Neural-network predictions for materials that may not exist (not simulated directly).

| Crystal | Space group | Case | Functional | Remark | Transition level above valence band (+1/0) [eV] |
|---|---|---|---|---|---|
| Rb2AgNbSe4 | Fddd | Se vacancy | ML-r²SCAN+rVV10 with HSE06 band edges | further charges may be stable | 0.9 |
| monoclinic La2ZnPtO6 | P21/c | Mg atom occupying a Zn lattice site | ML-HSE06 hybrid DFT | further charges may be stable | 0.1 |
| triclinic CaSb2F12 | P-1 | interstitial H | ML-r²SCAN+rVV10 with HSE06 band edges | further charges may be stable | 5.4 |
| tetragonal Ag2AuAlO4 | P4bm | missing O atom | ML-DD-RSH-CAM | further charges may be stable | 1.0 |
| tetragonal Cs3ZnH5 | I4/mcm | Al atom occupying a Zn lattice site | ML-r²SCAN with HSE06 band edges | further charges may be stable | 3.1 |
| orthorhombic Sr2Si | Pnma | Ga atom occupying a Si lattice site | ML-r²SCAN with HSE06 band edges | further charges may be stable | 0.2 |
| hexagonal CuSCN | P63mc | Tb atom occupying a N lattice site | ML-r²SCAN with HSE06 band edges | further charges may be stable; 4f levels left out | 0.9 |
| monoclinic Dy(H2PO2)3 | C2/m | Cl atom occupying an O lattice site | ML-HSE06 hybrid DFT | further charges may be stable; 4f levels left out | 3.8 |